Calculated results with some random noise added

formula & system & method & remark & +2/+1 transition level relative to the CBM (downward) [eV] \\
\hline
Hf0.5Zr0.5O2 in hafnia's polar orthorhombic form, with Hf and Zr in alternate (001) planes & yttrium in place of one hafnium atom beside a N_O substitution & approximate HSE06 & N_O–Y_Hf(+1) is lower with its parts further apart & 3.72 \\